# Learned estimates of DFT results (not simulated directly)

When SiTeS glass (atomic ratio Si:Te:S = 18:70:12) is calculated with an ML model of a learned potential, the mass density ρ$_{m}$ is 4.58 g/cm³. When GaGeSiS glass (atomic ratio Ga:Ge:Si:S = 17:24:35:24) is calculated with an ML model of a learned potential, the mass density ρ$_{m}$ is 3.76 g/cm³. When AsSeS glass (atomic ratio As:Se:S = 54:11:35) is calculated with an ML model of a learned potential, the mass density ρ$_{m}$ is 3.56 g/cm³. When GeAsTeS glass (atomic ratio Ge:As:Te:S = 24:40:8:28) is calculated with an ML model of a learned potential, the mass density ρ$_{m}$ is 4.06 g/cm³. We ran an ML model of a learned potential on Si–Y–Sc–O–N glass (19.4 at.% Si, 13.4 at.% Y, 6.7 at.% Sc, 43.5 at.% O and 16.9 at.% N) and found that its mass density ρ$_{m}$ is 3.83 g/cm³. When amorphous As90Ta10 oxide is calculated with an ML model of a learned potential, the mass density ρ$_{m}$ is 3.99 g/cm³. When amorphous Si27Sb6Se67 is calculated with an ML model of a learned potential, the mass density ρ$_{m}$ is 3.38 g/cm³. When amorphous Ti72Se28 oxynitride with 37% N is calculated with an ML model of a learned potential, the mass density ρ$_{m}$ is 4.48 g/cm³. We ran an ML model of a learned potential on AsSbS glass (atomic ratio As:Sb:S = 16:23:61) and found that its mass density ρ$_{m}$ is 3.58 g/cm³. We ran an ML model of a learned potential on GeSiSeS glass (atomic ratio Ge:Si:Se:S = 14:11:46:29) and found that its mass density ρ$_{m}$ is 3.01 g/cm³. We ran an ML model of a learned potential on Si–Al–Ta–O–N glass (15.8 at.% Si, 9.8 at.% Al, 9.5 at.% Ta, 55.2 at.% O and 9.7 at.% N) and found that its mass density ρ$_{m}$ is 4.03 g/cm³. We ran an ML model of a learned potential on GaGeAsSe glass (atomic ratio Ga:Ge:As:Se = 32:43:16:9) and found that its mass density ρ$_{m}$ is 4.86 g/cm³. When Si–Sr–O–N glass (35.3 at.% Si, 1.1 at.% Sr, 47.7 at.% O and 15.9 at.% N) is calculated with an ML model of a learned potential, the mass density ρ$_{m}$ is 2.55 g/cm³. When AsSbTe glass (atomic ratio As:Sb:Te = 61:9:30) is calculated with an ML model of a learned potential, the mass density ρ$_{m}$ is 5.28 g/cm³. When Ge$_{23.7}$Ti$_{9.7}$O$_{66.7}$ glass is calculated with an ML model of a learned potential, the mass density ρ$_{m}$ is 3.43 g/cm³. When GeAsSbSe glass (atomic ratio Ge:As:Sb:Se = 12:20:29:39) is calculated with an ML model of a learned potential, the mass density ρ$_{m}$ is 5.03 g/cm³.